Q: What does ML-r2SCAN with hybrid band edges give for GaN covered by a-Al₀.₈Sm₀.₂O₁.₀₉Ge₀.₂₇ (remark: a learned potential made the glass; this method failed a lab check; 4f levels left out)?
A: The conduction band offset (barrier for electrons) is 1.72 eV.

Q: What does ML-r2SCAN with hybrid band edges give for SiGe covered by a-Zr₀.₇Nd₀.₃O₁.₈₅ (remark: a learned potential made the glass; this method failed a lab check; 4f levels left out)?
A: The conduction band offset (barrier for electrons) is 1.82 eV.

Q: What does ML-r2SCAN with hybrid band edges give for ML WSe₂ covered by a-GaO₀.₉₁N₀.₃₉ (remark: a learned potential made the glass; this method failed a lab check)?
A: The conduction band offset (barrier for electrons) is -0.61 eV.

Task: estimate the ML-r2SCAN with hybrid band edges result for amorphous P0.5Sc0.5O1.22N0.52 on SiGe3 (remark: a learned potential made the glass; this method failed a lab check).
Answer: conduction band offset (barrier for electrons) 2.81 eV

Task: estimate the ML-r2SCAN with hybrid band edges result for amorphous Dy0.6La0.4O1.5 on 4H-SiC (remark: a learned potential made the glass; this method failed a lab check; 4f levels left out).
Answer: conduction band offset (barrier for electrons) -0.10 eV

Q: What does ML-r2SCAN with hybrid band edges give for GaN covered by a-B₀.₆Er₀.₄O₁.₅ (remark: a learned potential made the glass; this method failed a lab check; 4f levels left out)?
A: The conduction band offset (barrier for electrons) is 3.13 eV.

Q: What does ML-r2SCAN with hybrid band edges give for GaSb covered by a-Al₀.₅La₀.₅O₀.₉₁N₀.₃₉ (remark: a learned potential made the glass; this method failed a lab check)?
A: The conduction band offset (barrier for electrons) is 1.85 eV.

Q: What does ML-r2SCAN with hybrid band edges give for InP covered by a-Ga₀.₈Y₀.₂O₁.₅ (remark: a learned potential made the glass; this method failed a lab check)?
A: The conduction band offset (barrier for electrons) is 0.94 eV.

Task: estimate the ML-r2SCAN with hybrid band edges result for GaN covered by a-Mg₀.₇Nd₀.₃O₁.₁₅ (remark: a learned potential made the glass; this method failed a lab check; 4f levels left out).
Answer: conduction band offset (barrier for electrons) 1.14 eV

Q: What does ML-r2SCAN with hybrid band edges give for GaN covered by a-Ta₀.₆La₀.₄O₂.₁ (remark: a learned potential made the glass; this method failed a lab check)?
A: The conduction band offset (barrier for electrons) is 1.69 eV.

Q: What does ML-r2SCAN with hybrid band edges give for amorphous Ge0.7Sr0.3O1.7 on 4H-SiC (remark: a learned potential made the glass; this method failed a lab check)?
A: The conduction band offset (barrier for electrons) is 0.09 eV.

Task: estimate the ML-r2SCAN with hybrid band edges result for amorphous Ti0.9Be0.1O1.9 on GaN (remark: a learned potential made the glass; this method failed a lab check).
Answer: conduction band offset (barrier for electrons) 0.61 eV